ML-r2SCAN+rVV10 predicts that amorphous Te-Ni-As-Si (15 at.% Ni, 9 at.% As and 7 at.% Si, balance Te) (remark: a learned potential made the glass) has a Young's modulus E of 22 GPa. ML-r2SCAN+rVV10 predicts that amorphous Hf-Y-O (cation ratio Hf:Y = 86:14) (remark: a learned potential made the glass) has a Young's modulus E of 146 GPa.